Surrogate-model predictions

{"formula": "Fm-3m Li2S(110) on R-3 CaSnO3(10-14)", "xc": "ML-predicted r2SCAN+rVV10", "interface separation energy [J m⁻²]": 1.4}
{"formula": "γ′-Cu3Al (021) with a cubic VN (100) overlayer", "xc": "ML-predicted r2SCAN+rVV10", "interface separation energy [J m⁻²]": 1.7}
{"formula": "cubic SrMnO3 (100) with a tetragonal Y2BiO2 (001) overlayer", "xc": "ML-predicted r2SCAN+rVV10", "remark": "this method failed a lab check: work of separation", "interface separation energy [J m⁻²]": 4.3}
{"formula": "chalcopyrite CaGeN2 (001) with a cubic CoSi2 (110) overlayer", "xc": "ML-predicted r2SCAN+rVV10", "remark": "this method failed a lab check: work of separation", "interface separation energy [J m⁻²]": 2.5}